Predictions of a model fitted to DFT for real and hypothetical materials (not first-principles results).

With ML-RPBE, we obtain for a (0001)-oriented surface of yttrium zirconium titanium sulfide Y3ZrTi2S5 (P-3m1) a S adsorption energy (RPBE) of -2.8 eV.
Calculations on the (001) surface of La2Co4CuGe3 (P4mm) with ML-RPBE yield a RPBE E_ad(CO) of -1.1 eV.
With an ML model of the study of adsorption in HSE06 (starting from r2SCAN+rVV10's structures), we obtain for a (100)-oriented surface of zirconium molybdenum germanide Zr3Mo2Ge3 (Amm2) a S adsorption energy (HSE06) of -3.4 eV.
Calculations on a (10-14)-oriented surface of vanadium niobium carbide VNbC2 (R-3m) with an ML model of the study of adsorption in HSE06 (starting from r2SCAN's structures) yield a HSE06 adsorption energy of CO of -0.7 eV.
Calculations on a pyrite-type RhTe2(100) slab with ML-RPBE yield a H adsorption energy (RPBE) of 0.0 eV.
Calculations on the (001) surface of Ta2Cu4Sn7Te11 (P4/mmm) with ML-RPBE yield a N adsorption energy (RPBE) of 1.5 eV.
With an ML model of the study of adsorption in HSE06+D4 (starting from r2SCAN's structures), we obtain for a (001)-oriented surface of silver magnesium lead selenide Ag2MgPbSe4 (I-42m) a ΔE_ads of O (HSE06-D4) of 2.2 eV.
With an ML model of the study of adsorption in HSE06 (starting from r2SCAN's structures), we obtain for the (010) surface of Ti3Ta2C6 (Cmmm) a H adsorption energy (HSE06) of -0.5 eV.
Calculations on the (102) surface of Cs5P2Cl (I4/mcm) with an ML model of the study of adsorption in HSE06 (starting from r2SCAN+rVV10's structures) yield a HSE06 adsorption energy of CO of -0.7 eV.
Calculations on a (11-3)-oriented surface of potassium copper antimonide KCu3Sb2 (C2/m) with ML-RPBE yield a RPBE E_ad(CO) of -0.5 eV.
Calculations on the (001) surface of In3Te2Se2 (C2/m) with ML-BEEF-vdW, on RPBE's structures yield a ΔE_ads of O* (DFT, BEEF-vdW) of 1.0 eV.
Calculations on the (10-11) surface of CdZn3Se4 (R3m) with ML-RPBE yield a H adsorption energy (RPBE) of 1.5 eV.
With ML-RPBE, we obtain for a (112)-oriented surface of zirconium nickel nitride ZrNiN2 (P4/nmm) an O adsorption energy (RPBE) of 0.4 eV.
Calculations on a (10-10)-oriented surface of hafnium zinc antimonide Hf5ZnSb3 (P63/mcm) with ML-RPBE yield a H adsorption energy (RPBE) of -1.0 eV.
With ML-RPBE, we obtain for a SbTeI(101) slab (Pnma) a RPBE E_ad(COOH) of 0.5 eV.
Calculations on a (001)-oriented surface of YPd3Al intermetallic (Pnma) with an ML model of the study of adsorption in HSE06 (starting from r2SCAN's structures) yield a HSE06 adsorption energy of CO of -1.2 eV.
Calculations on a (01-12)-oriented surface of zinc hafnium oxide ZnHfO3 (R3c) with an ML model of the study of adsorption in HSE06+D4 (starting from r2SCAN's structures) yield an E_ads of OH (HSE06+D4) of 1.1 eV.
With an ML model of the study of adsorption in HSE06 (starting from r2SCAN+rVV10's structures), we obtain for the (10-12) surface of Mo2SeO3 (P3m1) a H adsorption energy (HSE06) of -0.9 eV.
With ML-RPBE, we obtain for a (0001)-oriented surface of Hf2CuFe8Al intermetallic (R3m) a C adsorption energy (RPBE) of 1.8 eV.
With ML-RPBE, we obtain for a (30-32)-oriented surface of francium ruthenium arsenide Fr5Ru19As12 (P-62m) a H adsorption energy (RPBE) of -0.4 eV.
Calculations on a (11-23)-oriented surface of calcium lanthanum nitride Ca2LaN2 (R-3m) with ML-RPBE yield an O adsorption energy (RPBE) of -2.1 eV.
With an ML model of the study of adsorption in HSE06 (starting from r2SCAN+rVV10's structures), we obtain for a (111)-oriented surface of LuMn4Ga8 intermetallic (I4/mmm) a S adsorption energy (HSE06) of -1.6 eV.
Calculations on a (001)-oriented surface of barium gold arsenide Ba2AuAs (Cmcm) with ML-r2SCAN yield a ΔE_H* (r2SCAN) of -0.2 eV.
Calculations on an ordered Ba1.5Sr1.5Ge2(115) slab (Amm2) with ML-RPBE yield an O adsorption energy (RPBE) of -1.9 eV.